P63/mmc PdTe(10-10)/Fm-3m CaF2(110) stack / ML-r2SCAN+rVV10 (remark: this method failed a lab check) / interfacial work of separation 0.27 J m-2
Ag3GaS3 (P21/c), Gd on Ga's site / ML-HSE (remark: further charges may be stable; 4f levels left out) / charge-state transition level (+1/0) referenced to the VBM 0.05 eV
a-Mg0.58Al0.31Si0.11O1.265 / ML-r²SCAN (remark: a learned potential made the glass) / formation energy per atom -2.94 eV atom⁻¹
Ta/AlN(000-1) contact / ML-r²SCAN / interface energy per unit area 2.11 J m-2
I41/amd WB(001) on Fm-3m CaF2(111) / ML-r2SCAN+rVV10 with HSE06 band edges (remark: this method failed a lab check) / n-type Schottky barrier 3.43 eV
Dy4MnPd3 (Cmmm) / ML-r2SCAN+rVV10 / formation energy -0.69 eV atom⁻¹
tetragonal Hf4InGe7 (I-4m2, no. 119) / ML-r²SCAN / plasma energy ħω_p 2.90 eV
amorphous Ge29Se58Si13 / ML-r2SCAN+rVV10 (remark: a learned potential made the glass) / modulus of elasticity in tension 19.7 GPa
a-Zr0.61La0.39O1.805 / ML-r2SCAN with HSE06's shift (remark: a learned potential made the glass; this method failed a lab check) / predicted Tauc-plot optical bandgap 5.20 eV
P-3m1 NiTe2(0001) on P63/mmc YCuO2(10-10) / ML-r2SCAN+rVV10 with HSE06 band edges (remark: this method failed a lab check) / n-type Schottky barrier 2.51 eV
InxAl1−xN (x = 0.1875)/GaAs heterojunction, (0001) orientation, at the in-plane lattice constant of GaN / ML-HSE06 + spin-orbit coupling (remark: this method failed a lab check) / Ev(In0.1875Al0.8125N) - Ev(GaAs) -1.19 eV
GaP1−xSbx (x = 0.8125)/InxGa1−xAs (x = 0.625) heterojunction, (001) orientation, at the in-plane lattice constant of GaSb / ML-HSE06 + spin-orbit coupling (remark: this method failed a lab check) / Ev(GaP0.1875Sb0.8125) - Ev(In0.625Ga0.375As) 0.38 eV
triclinic CaMo3Se4 (P1, no. 1) / ML-r²SCAN / predicted E_gap 1.10 eV
K2Ti4O9 (C2/m), (31-1) surface / ML-r2SCAN+U / surface energy 0.68 J m-2
Sc32Ge8Te7SeS16 (P2/m) / ML-r²SCAN / plasma energy ħω_p 2.55 eV
PdIn on ZnO(000-1) / ML-r2SCAN with HSE06 band edges (remark: this method failed a lab check) / n-type Schottky barrier 0.43 eV
MnW on amorphous ZrO2 / ML-r²SCAN (remark: a learned potential made the glass; this method failed a lab check) / gate electrode EWF 4.11 eV
MgV3Se4 (P1) / ML-r²SCAN / formation energy -1.10 eV atom⁻¹
P-3m1 ZrTe2(0001) on Pca21 ZrO2(100), fit 4 / ML-r2SCAN+rVV10 with HSE06 band edges (remark: this method failed a lab check) / n-type Schottky barrier 2.31 eV
Cu6ScO8 (I4/mmm) / ML-r²SCAN / direction-averaged coefficient of linear thermal expansion (CLTE) at 300 K 7.3 ×10⁻⁶ K⁻¹
monoclinic Gd3Si2S8Br (C2/c, no. 15) / ML-HSE / high-frequency relative permittivity 5.53
a-Ga9Ge62Te29 / ML-r2SCAN with HSE06's shift (remark: a learned potential made the glass; this method failed a lab check) / predicted Tauc-plot optical bandgap 0.45 eV
rhombohedral cesium nitrate (CsNO3) (R3c, no. 161), neutral O vacancy (V(O)), O-rich limit / ML-r²SCAN / defect formation energy 1.31 eV
a-Zn0.57Si0.26Ge0.17O1.43 / ML-r2SCAN+rVV10 (remark: a learned potential made the glass) / modulus of elasticity in tension 79 GPa
B-terminated CuAl2-structured Ta2B(001) covered by Pb(001) / ML-r2SCAN+rVV10 (remark: this method failed a lab check) / interfacial work of separation 1.67 J m-2
CrMn23O48 (P1) / ML-HSE / predicted E_gap 2.13 eV
a-Hf0.51Ti0.31Si0.18O2 / ML-r2SCAN+rVV10 (remark: a learned potential made the glass) / formation energy per atom -3.45 eV atom⁻¹
tetragonal BaNdAlO4 (I4mm, no. 107) / ML-r²SCAN / modulus of elasticity in shear 82 GPa
Bi4V2O11 (Cm) / ML-HSE / high-frequency relative permittivity 4.96
triclinic yttrium phosphate (YPO4) (P-1, no. 2) / ML-r²SCAN / r2SCAN-BTE orientationally averaged lattice thermal conductivity at 300 K in the isotopically pure limit 4.4 W/mK
amorphous C50H30Si13O7 at 1.950 g/cm³ / ML-r2SCAN+rVV10 (remark: a learned potential made the glass) / formation energy per atom -0.11 eV atom⁻¹
hexagonal Li4Al3NbO8 (P63/mmc, no. 194) / ML-r2SCAN and HSE06 / high-frequency relative permittivity 3.79